Estimates for ideal, clean interfaces

Calculations on Fm-3m LiF(100) on R-3m TlSbTe2(11-20) with ML-estimated r2SCAN+rVV10 yield a work of separation per unit area of 0.24 J/m².
With ML-estimated r2SCAN+rVV10, we obtain for C2/m Nb2Se(100) on Pmmn Cu3Al(100) a work of separation per unit area of 2.16 J/m².
Calculations on TmTl(111) on top of Sn(101) with ML-estimated r2SCAN+rVV10 yield a work of separation per unit area of 1.93 J/m².
With ML-estimated r2SCAN+rVV10, we obtain for Ta5N6(0001) on top of La2Si2O7(001) (remark: this method failed a lab check: work of separation) a work of separation per unit area of 2.2 J/m².
With ML-estimated r2SCAN+rVV10, we obtain for Pm-3m SrTl(100) on Cmcm CaAg(001) a work of separation per unit area of 1.56 J/m².
With ML-estimated r2SCAN+rVV10, we obtain for LaSn3(100) on top of FeCo(110) a work of separation per unit area of 2.87 J/m².
Calculations on YCu5(0001) on top of ScAlN2(010) [wurtzite (10-10)] with ML-estimated r2SCAN+rVV10 (remark: this method failed a lab check: work of separation) yield a work of separation per unit area of 2.15 J/m².
Calculations on TmAu(110) on top of CdP2(100) with ML-estimated r2SCAN+rVV10 (remark: this method failed a lab check: work of separation) yield a work of separation per unit area of 1.65 J/m².
Calculations on Ca2AsI(10-11) on top of GdTaO4(010) with ML-estimated r2SCAN+rVV10 yield a work of separation per unit area of 0.55 J/m².
Calculations on ZnF2(100) on top of BaSrTi2O6(100) [perovskite (110)] with ML-estimated r2SCAN+rVV10 yield a work of separation per unit area of 1.68 J/m².
With ML-estimated r2SCAN+rVV10, we obtain for Fm-3m Ca(100) on I4/mmm Y2BiO2(103) a work of separation per unit area of 1.4 J/m².
Calculations on YMg(110) on top of GeSe(001) with ML-estimated r2SCAN+rVV10 (remark: this method failed a lab check: work of separation) yield a work of separation per unit area of 1.72 J/m².
With ML-estimated r2SCAN+rVV10, we obtain for SiO2(101) [P41212] on top of TlAgTe(001) a work of separation per unit area of 1.6 J/m².
Calculations on Cmcm FeAl6(001) on P-4m2 AlInAs2(112) [zincblende (110)] with ML-estimated r2SCAN+rVV10 (remark: this method failed a lab check: work of separation) yield a work of separation per unit area of 1.22 J/m².
With ML-estimated r2SCAN+rVV10, we obtain for R-3c LaCuO3(01-12) on Fm-3m Ca(100) a work of separation per unit area of 5.44 J/m².
With ML-estimated r2SCAN+rVV10, we obtain for Mo(110) on top of YGe3(010) a work of separation per unit area of 4.2 J/m².
With ML-estimated r2SCAN+rVV10, we obtain for NiAs(10-11) on top of RuS2(100) (remark: this method failed a lab check: work of separation) a work of separation per unit area of 1.52 J/m².
With ML-estimated r2SCAN+rVV10, we obtain for I4/mmm Sm2O2Te(101) on I4/mmm OsAl2(001) a work of separation per unit area of 1.42 J/m².
With ML-estimated r2SCAN+rVV10, we obtain for Im-3m Ra(110) on P63/mmc AuSn(0001) a work of separation per unit area of 2.12 J/m².
With ML-estimated r2SCAN+rVV10, we obtain for ZrRu(110) on top of ZrTe(10-10) a work of separation per unit area of 1.84 J/m².
Calculations on Nb3Te(110) on top of Fe4N(110) with ML-estimated r2SCAN+rVV10 yield a work of separation per unit area of 4.26 J/m².
With ML-estimated r2SCAN+rVV10, we obtain for a film of Zn(0001) on Ca-terminated orthorhombic perovskite-structured CaZrO3(010) (remark: this method failed a lab check: a work of adhesion's change between two substrates) an interface separation energy of 0.85 J/m².
Calculations on P-3m1 Sc2C(0001) on R32 Ni3Se2(01-12) with ML-estimated r2SCAN+rVV10 yield a work of separation per unit area of 2.34 J/m².
Calculations on a film of CuPd(110) on Mo-terminated cubic perovskite-structured SrMoO3(001) with ML-estimated r2SCAN+rVV10 (remark: this method has passed no lab check, and failed one on pairs that react) yield an interface separation energy of 2 J/m².
Calculations on Ba4Sb2O(101) on top of CdAs2(100) with ML-estimated r2SCAN+rVV10 yield a work of separation per unit area of 1.03 J/m².
With ML-estimated r2SCAN+rVV10, we obtain for V2GaC(0001) on top of YNbO4(010) (remark: this method failed a lab check: work of separation) a work of separation per unit area of 2.02 J/m².
Calculations on Fm-3m Rh2P(100) on Im-3m Ir3Ge7(100) with ML-estimated r2SCAN+rVV10 yield a work of separation per unit area of 4.04 J/m².
Calculations on CdCl2(0001) on top of AlP(111)A with ML-estimated r2SCAN+rVV10 yield a work of separation per unit area of 0.4 J/m².
With ML-estimated r2SCAN+rVV10, we obtain for Ni3Ge(111) on top of rhombohedral Al2O3(0001) (remark: this method failed a lab check: work of separation) a work of separation per unit area of 1.15 J/m².
With ML-estimated r2SCAN+rVV10, we obtain for Im-3m Nb(110) on Fm-3m Al(110) a work of separation per unit area of 3.66 J/m².
Calculations on ZrGe(010) on top of SrIn2P2(0001) with ML-estimated r2SCAN+rVV10 (remark: this method failed a lab check: work of separation) yield a work of separation per unit area of 1.94 J/m².
Calculations on Pmc21 ScAlN2(110) [wurtzite (10-10)] on Pnma Sr3SiO(100) with ML-estimated r2SCAN+rVV10 yield a work of separation per unit area of 1.48 J/m².